Task: estimate the ML-r²SCAN+rVV10 result for amorphous Te51N45O4 at 2.881 g/cm³ (remark: a learned potential made the glass; the potential biases the coordination).
Answer: ⟨CN⟩ 3.3

Task: estimate the ML-r2SCAN result for amorphous Co<sub>77</sub>B<sub>13</sub>Mn<sub>10</sub> (remark: a learned potential made the glass).
Answer: ⟨CN⟩ 12.3

Task: estimate the ML-r²SCAN+rVV10 result for amorphous Sb<sub>12</sub>As<sub>20</sub>Se<sub>68</sub> (remark: a learned potential made the glass).
Answer: ⟨CN⟩ 2.4

Task: estimate the ML-r2SCAN result for amorphous Se57Zr11La23C9 (remark: a learned potential made the glass).
Answer: ⟨CN⟩ 5.4

Task: estimate the ML-r²SCAN+rVV10 result for amorphous Sb<sub>36</sub>Se<sub>52</sub>Te<sub>12</sub> (remark: a learned potential made the glass).
Answer: ⟨CN⟩ 2.6

Task: estimate the ML-r²SCAN+rVV10 result for amorphous In<sub>10</sub>Sn<sub>80</sub>Se<sub>10</sub> (remark: a learned potential made the glass).
Answer: ⟨CN⟩ 4.2

Q: What does ML-r²SCAN+rVV10 give for amorphous Te30P34Se36 (remark: a learned potential made the glass)?
A: The ⟨CN⟩ is 2.4.

Q: What does ML-r²SCAN+rVV10 give for amorphous Sb30Te70 (remark: a learned potential made the glass)?
A: The ⟨CN⟩ is 2.6.

Q: What does ML-r2SCAN give for amorphous W<sub>58</sub>B<sub>27</sub>Hf<sub>9</sub>Fe<sub>6</sub> (remark: a learned potential made the glass)?
A: The ⟨CN⟩ is 11.8.

Task: estimate the ML-r²SCAN+rVV10 result for amorphous Sb<sub>65</sub>Se<sub>35</sub> (remark: a learned potential made the glass).
Answer: ⟨CN⟩ 2.8

Q: What does ML-r2SCAN give for amorphous Co<sub>63</sub>Zr<sub>16</sub>P<sub>21</sub> (remark: a learned potential made the glass)?
A: The ⟨CN⟩ is 11.8.

Task: estimate the ML-r²SCAN+rVV10 result for amorphous Nb<sub>19</sub>Te<sub>55</sub>Se<sub>26</sub> (remark: a learned potential made the glass).
Answer: ⟨CN⟩ 3.2